Surrogate-model predictions

fluorite CaF2, C_F-Li_i complex | surrogate HSE06 | pair binding energy (C_F(+3) + Li_i(+1) → C_F–Li_i(+4)) -0.76 eV
c-Si, complex of substitutional P on the Si site and the Ni_i defect at nearest-neighbour separation | surrogate HSE06 | neutral-state association energy -0.07 eV
wurtzite GaN, interstitial F atom adjacent to Ta occupying one Ga site | ML-predicted HSE06 | reaction energy gain for Ta_Ga(+1) + F_i(-1) → Ta_Ga–F_i(0) 0.99 eV
zinc-blende GaP, nearest-neighbor pair of the P vacancy and B on the Ga site | ML-predicted HSE06 | complex binding energy, B_Ga(0) + v_P(+3) → B_Ga–v_P(+3) 0.48 eV